All values below are estimates from a machine-learned model of what the named method would give, not calculations or measurements. Some random noise has been added.

Evaluating the E_bind (positive if bound) for neutral pair from neutral constituents for the arsenic-fluorine pair (As_O–F_O) in cubic Y₂O₃ with estimated hybrid DFT (HSE06) gives about 3.51 eV.
As for Bi on C's site next to interstitial O in 4H-SiC (P63mc), the E_b (positive = bound) for neutral pair from neutral constituents with estimated hybrid DFT (HSE06) comes out at about 1.12 eV.
The binding energy of the complex (neutral pair from neutral constituents, positive if bound) obtained with estimated hybrid DFT (HSE06) for the complex formed by substitutional antimony on the oxygen site and substitutional tin on the zirconium site in monoclinic zirconium(IV) oxide (P2₁/c) is 0.4 eV.
Evaluating the binding energy of the complex (energy released on pairing) for neutral defects for Sc_i–Ba_Al in rhombohedral AlLaO3 with estimated hybrid DFT (HSE06) gives 5.6 eV.
Turning to Cu on Sr's site next to Li on Sr's site in tetragonal SrTiO3 (I4/mcm), the estimated hybrid DFT (HSE06) binding energy (neutral pair from neutral constituents, positive if bound) amounts to 0.3 eV.
For the pair binding energy (neutral defects, energy released on pairing) for Te on C's site next to interstitial Sc in 4H-SiC (P63mc), the estimated hybrid DFT (HSE06) value is -0.28 eV.
